Estimates, from a fitted model

Columns: ML-estimated elastic constant C44 [GPa]; ML-estimated bulk modulus B [GPa]; ML-estimated enthalpy of formation [eV per atom]; ML-estimated melting point [K]
W₀.₉₅Cs₀.₀₅ = 120 260 0.13 3200
Rh₂Se₃ = 70 120 -0.46 1400
tetragonal ordered Sn₀.₆₂₅Ge₀.₃₇₅ (I4/mcm, no. 140) = 30.4 59 0.01 550
cubic Cs₂SnBr₀.₀₃Cl₅.₉₇ (Fm-3m, no. 225) = 6.3 10 -1.80 800
Zr₃Si = 60 110 -0.63 2100
EuNa₂I₄ = 7.2 16 -1.64 830
V₀.₉Sn₀.₁ = 64 160 -0.10 1800
Si₃P₄ = 53 69 -0.23 1400
Zr₀.₉₅Hf₀.₀₅Br₃.₂₃ = 8.0 15 -1.62 830
IrMg = 92 160 -0.31 1800
potassium hexabromopalladate(IV) (K₂PdBr₆) = 8.9 16 -1.12 690
CsMgI3 = 3.48 12 -1.52 780
K₅Te₂Cl₁₃ = 8.2 16 -1.44 820
V₀.₅₅Cr₀.₄₅ = 50.0 190 -0.05 2000
K2CaAl4Br14Cl2 = 5.0 10 -1.70 530
FeCS₃ = 15.3 40 -0.24 970